Values estimated by a neural network for known or invented materials (not first-principles results).

tetragonal CuTi63 in P42/ncm by ML-PBEsol → predicted electronic band gap 0.00 eV
TlLuO2 in P-1 by ML-r2SCAN → G-modulus 31.3 GPa
tetragonal AlCa2Ru3Si2Sn3Y4 in P4mm by ML-r2SCAN → predicted electronic band gap 0.00 eV
monoclinic C12H6N4(31-1) in C2/c by ML-r²SCAN+rVV10 → ionisation energy 6.30 eV